Machine-learning estimates for possibly hypothetical materials (not simulated directly):

| Formula | Space group | Case | Functional | Remark | Result |
|---|---|---|---|---|---|
| glassy SiBCaO<sub>x</sub> (Si:B:Ca = 45:30:25) | - | - | ML-r²SCAN | a learned potential made the glass | static dielectric constant 6.13 |
| amorphous TbPSe4 on 4H-SiC | - | - | ML-r2SCAN with hybrid band edges | a learned potential made the glass; this method failed a lab check; 4f levels left out | conduction band offset of TbPSe<sub>4</sub> with respect to 4H-SiC 0.71 eV |
| monoclinic U<sub>2</sub>ScLiO<sub>4</sub>Cl<sub>8</sub> | C2/m, No. 12 | H in an interstitial position | an ML model of the study of a defect (r2SCAN, against HSE06's band edges) | further charges may be stable | defect formation energy for a midgap Fermi level, minimized over the allowed atomic chemical potentials 0.02 eV |
| triclinic Cr<sub>8</sub>PoTe<sub>7</sub>I<sub>7</sub>F | P1, No. 1 | - | ML-r2SCAN+rVV10 | without LO-TO splitting | highest Γ-point phonon frequency 312 1/cm |
| monoclinic Cs<sub>3</sub>AcP<sub>2</sub>O<sub>8</sub> | P2<sub>1</sub>, No. 4 | Sr dopant on an Ac site, in the growth that favours it most | ML-r2SCAN with HSE06 band edges | further charges may be stable | formation energy with the Fermi level at midgap -0.49 eV |
| Pb<sub>3</sub>Sc electrode on a-HfSiO<sub>4</sub> | - | - | ML-r²SCAN | a learned potential made the glass; this method failed a lab check | effective work function of the metal on the dielectric 3.98 eV |
| Al0.375Ga0.625Sb/MgSe on In0.375Al0.625As(001) | - | - | ML-HSE06 with spin–orbit coupling | this method failed a lab check | valence band offset of Al<sub>0.375</sub>Ga<sub>0.625</sub>Sb with respect to MgSe 2.54 eV |
| TaSi<sub>2</sub> in contact with AlGaAs<sub>2</sub> (001) | - | - | ML-r²SCAN | - | interfacial energy γ 1.65 J/m2 |
| cubic MnFe<sub>2</sub>Te (110) | Fm-3m, No. 225 | - | ML-r²SCAN | - | ΔE_O* (r2SCAN) -0.99 eV |
| monoclinic InLi<sub>3</sub>BaPd<sub>5</sub> (40-3) | C2/m, No. 12 | - | ML-r²SCAN | - | work function φ 3.30 eV |
| TiS in contact with Ge (100) | - | - | ML-r²SCAN | - | interfacial energy γ 1.05 J/m2 |
| a-SiO<sub>2</sub>/(Al,Te)O<sub>x</sub>/a-HfO<sub>2</sub> (Al:Te = 50:50 in the interlayer) | - | - | ML-r²SCAN | a learned potential made the glass; this method failed a lab check; the HfO2 is largely crystalline | threshold voltage shift -0.374 V |